Surrogate-model predictions.

AlxGa1−xP (x = 0.5625)/gallium arsenide heterostructure, pseudomorphic on GaAs(001); ML-HSE06 + spin-orbit coupling (remark: this method failed a lab check); hole barrier from the first layer into the second -0.64 eV
tetragonal Sr2Nb5O9(001) on an orthorhombic titanium monosilicide (210) substrate; ML-r2SCAN+rVV10 (remark: this method failed a lab check); work of separation 1.41 J/m²